Surrogate-model predictions for known or invented materials (not calculations)

| compound | space group | system | functional | remark | result |
|---|---|---|---|---|---|
| Ca3LaNbV2WO12 | P2_1 | - | ML-r2SCAN+U | - | predicted band gap 0.87 eV |
| Lu8Hf5O22 | Amm2 | - | ML-r2SCAN0 | - | electronic permittivity 3.48 |
| Tl2MoO6 | P21/c | (30-1) surface | ML-r2SCAN | - | surface energy 0.56 J/m² |
| Sr2YIn8Ir | Cm | neutral vacant indium site, In-rich | ML-r2SCAN | - | defect formation energy 0.81 eV |
| Y2WO6 | P2_12_12_1 | yttrium-site hafnium | ML-HSE06 | further charges may be stable | transition level above valence band (+1/0) 3.99 eV |
| a-Ge0.39Te0.08S0.53 | - | - | ML-r2SCAN+rVV10 | a learned potential made the glass | formation energy -0.20 eV/atom |
| a-As0.05Sb0.37Se0.58 | - | - | an ML model of a learned potential | - | density 5.11 g/cm³ |
| La3Sc5O12 | Ia-3d | at 300 K | ML-r2SCAN | - | isotopically pure lattice thermal conductivity 3.9 W/(m K) |
| SrMgCoF6(112) slab | C2/c | from the bulk band edges | ML-HSE06 | - | ionization potential 7.22 eV |
| In3AlO6 | R-3 | indium-site cobalt, optimal growth conditions for forming the defect | ML-r2SCAN with HSE06 band edges | further charges may be stable | formation energy with Fermi level in mid gap 1.06 eV |
| FePt in contact with a-HfO2, with 4.5 O/nm² at the interface | - | - | ML-r2SCAN | a learned potential made the glass | unrelaxed work of separation 2.71 J/m² |
| a-Al0.71Si0.22Ge0.07O1.645 | - | - | ML-r2SCAN | a learned potential made the glass | static dielectric constant 7.50 |